ML estimates for real and hypothetical materials:

Task: estimate the ML-r2SCAN+rVV10 with HSE06 band edges result for P63/mmc MoS2(0001) on I-42d CuAlS2(101).
Answer: valence band offset (film relative to the substrate) 0.20 eV

Q: What does ML-r2SCAN+rVV10 with HSE06 band edges give for the cubic TiCoSb (110)/monoclinic ScTaO4 (110) heterointerface, coincidence cell 2?
A: The valence band offset (film relative to the substrate) is 3.73 eV.

Q: What does ML-r2SCAN+rVV10 with HSE06 band edges give for the tetragonal SnO2 (100)/cubic InAs (110) heterointerface?
A: The valence band offset (film relative to the substrate) is -2.82 eV.

Q: What does ML-r2SCAN+rVV10 with HSE06 band edges give for the tetragonal BaTe3 (001)/rhombohedral CaCN2 (01-12) heterointerface?
A: The valence band offset (film relative to the substrate) is -0.28 eV.

Q: What does ML-r2SCAN+rVV10 with HSE06 band edges give for the rock-salt NiO (100)/rhombohedral CdCN2 (01-12) heterointerface?
A: The valence band offset (film relative to the substrate) is -0.01 eV.

Q: What does ML-r2SCAN+rVV10 with HSE06 band edges give for the tetragonal RbN3 (112)/monoclinic Ga4GeO8 (20-1) heterointerface?
A: The valence band offset (film relative to the substrate) is 2.51 eV.

Q: What does ML-r2SCAN+rVV10 with HSE06 band edges give for the cubic CsF (110)/cubic Si (110) heterointerface, coincidence cell 2?
A: The valence band offset (film relative to the substrate) is -4.16 eV.

Q: What does ML-r2SCAN+rVV10 with HSE06 band edges give for the orthorhombic OsP2 (101)/cubic CdSe (100) heterointerface?
A: The valence band offset (film relative to the substrate) is 0.60 eV.

Task: estimate the ML-r2SCAN+rVV10 with HSE06 band edges result for P41212 MgAs4(101) on Pnma Sr2Sn(100).
Answer: valence band offset (film relative to the substrate) -0.81 eV

Q: What does ML-r2SCAN+rVV10 with HSE06 band edges give for P-3m1 Ba3MgNb2O9(10-12) on R-3m NaYS2(10-14)?
A: The valence band offset (film relative to the substrate) is -1.93 eV.

Q: What does ML-r2SCAN+rVV10 with HSE06 band edges give for the zinc-blende ZnTe (110)/β-SiB3 (010) heterointerface?
A: The valence band offset (film relative to the substrate) is 0.45 eV.

Q: What does ML-r2SCAN+rVV10 with HSE06 band edges give for the cubic NaCl (100)/cubic BeS (100) heterointerface, coincidence cell 2?
A: The valence band offset (film relative to the substrate) is -2.85 eV.

Q: What does ML-r2SCAN+rVV10 with HSE06 band edges give for R-3m RbLuSe2(0001) on P63mc CdSe(10-10)?
A: The valence band offset (film relative to the substrate) is 1.81 eV.

Task: estimate the ML-r2SCAN+rVV10 with HSE06 band edges result for the tetragonal La2O2Te (103)/orthorhombic LaYO3 (100) heterointerface.
Answer: valence band offset (film relative to the substrate) 2.41 eV

Q: What does ML-r2SCAN+rVV10 with HSE06 band edges give for R3m InSe(0001) on Ibam Ba2ZnBi2(110)?
A: The valence band offset (film relative to the substrate) is -1.67 eV.

Task: estimate the ML-r2SCAN+rVV10 with HSE06 band edges result for the cubic Y3Al5O12 (110)/tetragonal ZrO2 (100) heterointerface.
Answer: valence band offset (film relative to the substrate) -0.16 eV

Task: estimate the ML-r2SCAN+rVV10 with HSE06 band edges result for the anti-Ruddlesden-Popper Ca4P2O (001)/rhombohedral KLuS2 (0001) heterointerface, coincidence cell 2.
Answer: valence band offset (film relative to the substrate) -0.87 eV

Q: What does ML-r2SCAN+rVV10 with HSE06 band edges give for the orthorhombic AlInN2 (010) [wurtzite (10-10)]/rhombohedral Sb2TeSe2 (0001) heterointerface?
A: The valence band offset (film relative to the substrate) is -0.73 eV.

Task: estimate the ML-r2SCAN+rVV10 with HSE06 band edges result for the half-Heusler LiZnP (110)/orthorhombic FeP2 (101) heterointerface.
Answer: valence band offset (film relative to the substrate) 0.06 eV

Task: estimate the ML-r2SCAN+rVV10 with HSE06 band edges result for the orthorhombic RuP2 (010)/trigonal MgBr2 (0001) heterointerface.
Answer: valence band offset (film relative to the substrate) 1.94 eV

Q: What does ML-r2SCAN+rVV10 with HSE06 band edges give for the orthorhombic Y3TaO7 (110)/tetragonal BaSrTi2O6 (110) [perovskite (100)] heterointerface?
A: The valence band offset (film relative to the substrate) is 0.05 eV.

Q: What does ML-r2SCAN+rVV10 with HSE06 band edges give for the tetragonal TlSe (110)/cubic GaSb (110) heterointerface?
A: The valence band offset (film relative to the substrate) is -0.48 eV.

Task: estimate the ML-r2SCAN+rVV10 with HSE06 band edges result for the monoclinic HfO2 (11-1)/trigonal BaMg2Sb2 (10-11) heterointerface.
Answer: valence band offset (film relative to the substrate) -4.07 eV

Task: estimate the ML-r2SCAN+rVV10 with HSE06 band edges result for Fm-3m SrS(100) on F-43m InP(110).
Answer: valence band offset (film relative to the substrate) -0.94 eV

Q: What does ML-r2SCAN+rVV10 with HSE06 band edges give for R-3m KPrTe2(10-14) on Pm-3m SrTiO3(110) (remark: 4f levels left out)?
A: The valence band offset (film relative to the substrate) is 2.80 eV.

Task: estimate the ML-r2SCAN+rVV10 with HSE06 band edges result for the tetragonal Pb2ZrTiO6 (110) [perovskite (100)]/cubic Si (100) heterointerface, coincidence cell 2.
Answer: valence band offset (film relative to the substrate) -2.33 eV

Task: estimate the ML-r2SCAN+rVV10 with HSE06 band edges result for P42/mnm RuIn3(001) on P63mc ZnO(11-20).
Answer: valence band offset (film relative to the substrate) 2.29 eV

Q: What does ML-r2SCAN+rVV10 with HSE06 band edges give for the trigonal MgBr2 (0001)/trirutile MgTa2O6 (101) heterointerface?
A: The valence band offset (film relative to the substrate) is -0.07 eV.

Task: estimate the ML-r2SCAN+rVV10 with HSE06 band edges result for Cmce Ta3I7(110) on P42/ncm AuI(001).
Answer: valence band offset (film relative to the substrate) -0.10 eV

Task: estimate the ML-r2SCAN+rVV10 with HSE06 band edges result for Pnma GeSe(100) on P-421m BaS3(001).
Answer: valence band offset (film relative to the substrate) 1.63 eV

Q: What does ML-r2SCAN+rVV10 with HSE06 band edges give for the tetragonal SnF4 (001)/cubic BAs (100) heterointerface?
A: The valence band offset (film relative to the substrate) is -5.04 eV.

Q: What does ML-r2SCAN+rVV10 with HSE06 band edges give for the rock-salt MgO (100)/tetragonal SrO2 (001) heterointerface?
A: The valence band offset (film relative to the substrate) is -0.27 eV.